Estimates for ideal, clean interfaces

Within ML-r2SCAN+rVV10, a film of Ti (10-10) on CoSi (110) is found to have a work of separation of 4.4 J/m².
Within ML-r2SCAN+rVV10, a film of HfB12 (100) on TaNi2 (001) is found to have a work of separation of 5.55 J/m².
Within ML-r2SCAN+rVV10, a film of Nb3Si (100) on Nb3Sn (100) is found to have a work of separation of 4.72 J/m².
Within ML-r2SCAN+rVV10, a film of GdScO3 (100) on ZnGeP2 (110) is found to have a work of separation of 1.28 J/m².
a film of Cu3Al (001) on TiAl3 (101) was studied in ML-r2SCAN+rVV10, where its work of separation equals 3.13 J/m².
P31c Ge3N4(10-10) on Pm-3m RbGeI3(110) was studied in ML-r2SCAN+rVV10, where its work of separation equals 1.05 J/m².
Within ML-r2SCAN+rVV10, P4/mmm MnGa(001) on I4/mmm MoSi2(001) is found to have a work of separation of 3.55 J/m².
the MgSiN2 (100)/Ca (001) interface was studied in ML-r2SCAN+rVV10 (remark: this method failed its lab check), where its work of separation equals 1.77 J/m².
Within ML-r2SCAN+rVV10, Pm-3m Ni3Ge(111) on P-4m2 InGaSb2(100) [zincblende (110)] (remark: this method failed a lab check: work of separation) is found to have a work of separation of 1.9 J/m².
Within ML-r2SCAN+rVV10, a film of Ag (110) on ScPd3 (111) is found to have a work of separation of 2.45 J/m².
Cmcm Zr3AlN(001) on P-31m SrSb2O6(10-11) was studied in ML-r2SCAN+rVV10 (remark: this method failed a lab check: work of separation), where its work of separation equals 3.34 J/m².
Within ML-r2SCAN+rVV10, a film of GaAs (111)B on BaCu2S2 (101) is found to have a work of separation of 0.96 J/m².
Within ML-r2SCAN+rVV10, I-42d MgGeAs2(110) on P63mc CdBr2(0001) [4H polytype] is found to have a work of separation of 0.17 J/m².
Within ML-r2SCAN+rVV10, a film of LaRh2 (111) on MgAg (111) is found to have a work of separation of 2.43 J/m².
P4/mbm Ta3B2(111) on C2/m Y2Si2O7(010) was studied in ML-r2SCAN+rVV10 (remark: this method failed a lab check: work of separation), where its work of separation equals 1.59 J/m².
a film of Ca2Si (001) on MoSe2 (0001) was studied in ML-r2SCAN+rVV10, where its work of separation equals 0.76 J/m².
Cu(001) on Mo2N(100) (anti-anatase structure) was studied in ML-r2SCAN+rVV10 (remark: this method has passed no lab check, and failed one on pairs that react), where its work of separation equals 2.96 J/m².
Within ML-r2SCAN+rVV10, the MoC (10−10)/Ti (0001) interface (remark: this method has passed no lab check, and failed one on pairs that react) is found to have a work of separation of 6.37 J/m².
Within ML-r2SCAN+rVV10, Pm-3m VTc(110) on P63/mmc Cd(10-10) is found to have a work of separation of 2.82 J/m².
a film of FePt (001) on Cu2CdSiTe4 (001) was studied in ML-r2SCAN+rVV10 (remark: this method failed a lab check: work of separation), where its work of separation equals 2.4 J/m².
Within ML-r2SCAN+rVV10, the Ta-terminated Ta2B (001)/Ca (001) interface (remark: this method has passed no lab check, and failed one on pairs that react) is found to have a work of separation of 2.05 J/m².
a film of SrPd2 (100) on Sr2Nb5O9 (001) was studied in ML-r2SCAN+rVV10, where its work of separation equals 1.46 J/m².
a film of BaSnF6 (11-20) on Bi2Te2S (0001) was studied in ML-r2SCAN+rVV10, where its work of separation equals 0.22 J/m².
a film of NbIr (101) on YPt3 (111) was studied in ML-r2SCAN+rVV10, where its work of separation equals 4.64 J/m².
Pt(001) on OsB2(110) (ruthenium diboride structure) was studied in ML-r2SCAN+rVV10 (remark: this method has passed no lab check, and failed one on pairs that react), where its work of separation equals 4.46 J/m².
Within ML-r2SCAN+rVV10, a film of Al (100) on HgIn (10-14) is found to have a work of separation of 1.35 J/m².
Pm-3m RbCaF3(100) on Fm-3m NaBr(100) was studied in ML-r2SCAN+rVV10, where its work of separation equals 0.38 J/m².
the VSi2 (0001)/Ga (010) interface was studied in ML-r2SCAN+rVV10 (remark: this method has passed no lab check, and failed one on pairs that react), where its work of separation equals 2.27 J/m².
P4/mmm MnPt(001) on P63/mmc WSe2(0001) was studied in ML-r2SCAN+rVV10 (remark: this method failed a lab check: work of separation), where its work of separation equals 1.06 J/m².
Within ML-r2SCAN+rVV10, the diamond-type C (110)/Be (0001) interface (remark: this method failed its lab check) is found to have a work of separation of 3.91 J/m².
Within ML-r2SCAN+rVV10, a film of Nb5Se4 (110) on Al (110) is found to have a work of separation of 1.05 J/m².
Within ML-r2SCAN+rVV10, a film of Ni3S2 (01-12) on ZnSnAs2 (110) (remark: this method failed a lab check: work of separation) is found to have a work of separation of 1.27 J/m².